Surrogate-model predictions

crystal; space group; system; theory; remark; result
GaP; F4̄3m; Nᵢ migration, zinc-blende, -3 charge state; ML-r²SCAN; -; migration barrier 1.58 eV
quartz (SiO₂); P3₂21; Be–O defect pair (Be_Si–Oᵢ); ML-estimated HSE; shallow levels aren't counted; transition level ε(1+/0) measured from the VBM 1.15 eV
monoclinic HfO₂; P2₁/c; Br–C defect pair (Br_O–Cᵢ); ML-predicted HSE; -; binding energy Eb (isolated defects minus complex) for Br_O• + Cᵢ•• → (Br_O–Cᵢ)••• -0.04 eV
BeO; P6₃mc; Pdᵢ migration, wurtzite, +2 charge state; ML-predicted r²SCAN; -; migration barrier 1.34 eV
diamond-cubic Ge; Fd3̄m; Ti–Ni defect pair (Ti_Ge–Niᵢ); ML-estimated HSE; -; binding energy Eb (isolated defects minus complex) for Ti_Ge× + Niᵢ× → (Ti_Ge–Niᵢ)× 0.19 eV
SiC; P6₃mc; As–vacancy pair moving on the Si sublattice, 4H, -1 charge state; ML-predicted r²SCAN; -; migration barrier 3.87 eV
theta-Al₂O₃; -; vacancy–Fe defect pair (V_O–Feᵢ); ML-estimated HSE; shallow levels aren't counted; transition level ε(2+/1+) measured from the VBM 2.77 eV
2H-MoS₂; P6₃/mmc; Nb–Sr defect pair (Nb_Mo–Sr_Mo); surrogate HSE; -; binding energy Eb (isolated defects minus complex) for Nb_Mo′ + Sr_Mo′′ → (Nb_Mo–Sr_Mo)′′′ -0.9 eV
zinc blende Si₀.₅Ge₀.₅; F4̄3m; Be–C defect pair (Be_Ge–Cᵢ), ordered alloy; ML-HSE; -; binding energy Eb (isolated defects minus complex) for Be_Ge′′ + Cᵢ• → (Be_Ge–Cᵢ)′ 1.62 eV
rutile SnO2; P42/mnm; C on O's site next to interstitial O; estimated HSE; shallow levels aren't counted; transition level ε(2+/0) measured from the VBM 2.62 eV
rutile TiO₂; P4₂/mnm; P–Ni defect pair (P_Ti–Niᵢ); surrogate HSE; -; binding energy Eb (isolated defects minus complex) for P_Ti• + Niᵢ•• → (P_Ti–Niᵢ)••• 0.33 eV
monoclinic ZrO₂; P2₁/c; Be–Sc defect pair (Be_Zr–Sc_Zr); ML-estimated HSE; -; binding energy Eb (isolated defects minus complex) for Be_Zr• + Sc_Zr′ → (Be_Zr–Sc_Zr)× 0.88 eV
CaF₂; Fm3̄m; Cl–Na defect pair (Cl_F–Na_Ca); surrogate HSE; shallow levels aren't counted; transition level ε(1+/0) measured down from the CBM 7.69 eV
Sc₂O₃; Ia3̄; Biᵢ migration, bixbyite, +1 charge state; estimated HSE; -; migration barrier 1.52 eV
zinc blende InP; -; La–K defect pair (La_In–Kᵢ); estimated HSE; -; binding energy Eb (isolated defects minus complex) for Fermi level at the valence band maximum 0.08 eV
zinc blende CdTe; F4̄3m; In–Li defect pair (In_Cd–Liᵢ); ML-estimated HSE; -; binding energy Eb (isolated defects minus complex) for neutral defects -0.31 eV
zinc blende GaAs; -; C–K defect pair (C_As–K_Ga); ML-predicted HSE; shallow levels aren't counted; transition level ε(2-/3-) measured down from the CBM 0.32 eV
sphalerite (ZnS); -; Cl–Si defect pair (Cl_S–Si_S); ML-predicted HSE; shallow levels aren't counted; transition level ε(1+/0) measured from the VBM 1.26 eV
wurtzite AlN; -; Hf–Ni defect pair (Hf_Al–Niᵢ); estimated HSE; shallow levels aren't counted; transition level ε(0/1-) measured from the VBM 5.18 eV
diamond cubic Si; -; S–Cr defect pair (S_Si–Crᵢ); estimated HSE; -; binding energy Eb (isolated defects minus complex) for neutral defects 1.4 eV
GeO2; P42/mnm; Cr migration by the interstitial mechanism, rutile, charge +3; ML-predicted r²SCAN; -; migration barrier 1.61 eV
WS₂; P6₃/mmc; Liᵢ migration, bulk 2H, +1 charge state; ML-HSE; -; migration barrier 0.53 eV
Si₃N₄; P6₃/m; Znᵢ migration, β-phase, +1 charge state; surrogate HSE; -; migration barrier 0.12 eV
sinoite (Si₂N₂O); -; Ca–Cr defect pair (Ca_Si–Crᵢ); ML-predicted HSE; -; binding energy Eb (isolated defects minus complex) for Fermi level in the middle of the gap 2.37 eV
Cu₂O; Pn3̄m; Nb–Na defect pair (Nb_Cu–Naᵢ); estimated HSE; -; binding energy Eb (isolated defects minus complex) for neutral defects 0.11 eV
InGaZnO₄; P2/m; Al–vacancy defect pair (Al_In–V_Ga), ordered alloy; ML-predicted HSE; -; binding energy Eb (isolated defects minus complex) for Fermi level in the middle of the gap 0.18 eV
rhombohedral LaAlO₃; R3̄c; As–Zn defect pair (As_La–Zn_Al); ML-predicted HSE; -; binding energy Eb (isolated defects minus complex) for As_La× + Zn_Al′ → (As_La–Zn_Al)′ 0.28 eV
wurtzite GaN; -; Hf–Zn defect pair (Hf_Ga–Zn_Ga); ML-HSE; -; binding energy Eb (isolated defects minus complex) for Hf_Ga• + Zn_Ga′ → (Hf_Ga–Zn_Ga)× 0.57 eV
beta-Ga₂O₃; -; Cl–Cr defect pair (Cl_O–Crᵢ); surrogate HSE; shallow levels aren't counted; transition level ε(4+/3+) measured down from the CBM 3.14 eV
YOF; R3̄m; Sᵢ migration, rhombohedral, -2 charge state; surrogate r²SCAN; -; migration barrier 1.87 eV
NiSi; Pnma; In–vacancy pair moving on the Si sublattice, orthorhombic; ML-estimated r²SCAN; -; migration barrier 1.87 eV
hafnon (HfSiO₄); -; Ge–N defect pair (Ge_Si–Nᵢ); ML-estimated HSE; -; binding energy Eb (isolated defects minus complex) for Ge_Si× + Nᵢ• → (Ge_Si–Nᵢ)• 0.19 eV